Approximate values from a learned model for possibly hypothetical materials (not calculations):

Q: What does ML-DFT-r2SCAN give for Cs5Rb3F8 (R-3m) (remark: without LO-TO splitting)?
A: The highest optical phonon frequency at Γ is 260 cm-1.

Task: estimate the ML model of the study of adsorption in HSE06+D4 (starting from r2SCAN's structures) result for the (1 1 0) surface plane of MgB2C2 (Pbcm).
Answer: OH adsorption energy (HSE06+D4) -1.43 eV

Q: What does ML-DFT-r2SCAN give for amorphous Co35Fe46B16Ta3 (remark: a learned potential made the glass; the modulus is about 15% above a fully relaxed glass's)?
A: The Young's modulus is 172 GPa.

Q: What does ML-DFT-r2SCAN give for La4SiAsS2 (P2/m)?
A: The resistivity ρ at 300 K is 27.8 uOhm cm.

Task: estimate the ML-r2SCAN with HSE06 band edges result for the point defect Mg_Ga in Ca2Ga2Hf2O9 (Pbcn) (optimal growth conditions for forming the defect) (remark: further charges may be stable).
Answer: defect formation energy with E_F halfway between the VBM and CBM 0.27 eV

Task: estimate the ML-DFT-r2SCAN result for K3GdV2O8 (P-421m).
Answer: hole effective mass m_h* 9.0 m_0

Task: estimate the ML-DFT-r2SCAN result for B11Co32Ni57 metallic glass (remark: a learned potential made the glass).
Answer: gravimetric density 8.67 g/cc

Task: estimate the ML-DFT-HSE06 result for the (0 0 1) surface plane of Na3FeSiO4(CO3) (P21/m) (from the bulk band edges).
Answer: ionization potential (IP) 6.27 eV

Q: What does ML-r2SCAN+rVV10 give for NaGeSiN3 (P-1)?
A: The modulus of elasticity in shear is 92 GPa.

Task: estimate the ML-DFT-r2SCAN result for amorphous Si44Ni38Ge18 oxide (remark: a learned potential made the glass).
Answer: DC dielectric constant 6.34

Task: estimate the ML-DFT-HSE06 result for the (1 0 0) surface plane of thallous nitrate (Pnma) (from the bulk band edges).
Answer: ionization potential (IP) 7.39 eV

Q: What does ML-DFT-r2SCAN give for SmMgInSiGe (Imm2)?
A: The modulus of elasticity in shear is 37.5 GPa.